Machine-learning estimates, not calculations

## zircon-type ZrSiO4, P on the O site next to a Cu atom at an interstitial site
surrogate HSE06 results
binding energy (positive if they attract) (P_O(-1) + Cu_i(+1) → P_O–Cu_i(0)): 1.3 eV

## monoclinic ZrO2, Ge on Zr's site next to Re on Zr's site
ML-predicted HSE06 results
stabilization energy of the pair in Ge_Zr(0) + Re_Zr(+2) → Ge_Zr–Re_Zr(+2): 0.35 eV

## diamond cubic Si, As occupying one Si site in the first coordination shell of Fe at an interstitial site
surrogate HSE06 results
energy gain upon As_Si(+1) + Fe_i(0) + e⁻ → As_Si–Fe_i(0): 0.09 eV

## bixbyite In2O3, Be on In's site next to F on O's site
estimated HSE06 results
binding energy of the 0 complex: 0.9 eV

## polar orthorhombic HfO2, P on the Hf sublattice adjacent to Zr at a site normally held by Hf
ML-HSE06 results
binding energy for all-neutral constituents: 0.06 eV

## zinc-blende BAs, Be on B's site next to S on As's site
surrogate HSE06 results
neutral-state association energy: 2.99 eV

## 3C-SiC, Al_Si substitutional defect immediately neighbouring F at a site normally held by Si
surrogate HSE06 results
stabilization energy of the pair in Al_Si(-1) + F_Si(+1) → Al_Si–F_Si(0): 0.87 eV

## zinc-blende GaSb, complex of Se in place of one Sb atom and a Se atom occupying a Sb site
ML-predicted HSE06 results
binding energy at E_F = mid-gap: -0.16 eV

## sphalerite-type CdTe, In on Cd's site next to S on Te's site
estimated HSE06 results
binding energy, neutral complex from neutral partners: 0.08 eV

## cuprite Cu2O, Mo_Cu-Y_Cu pair
surrogate HSE06 results
pair binding energy at total charge 0: 0.32 eV

## 2H-WS2 (P63/mmc), Al on W's site next to P on S's site
ML-HSE06 results
neutral complex dissociation energy: 0.51 eV

## wurtzite AlN (P63mc), Ga atom occupying an Al site paired with a Mn atom occupying an Al site
ML-predicted HSE06 results
binding energy in the neutral charge state: 0.01 eV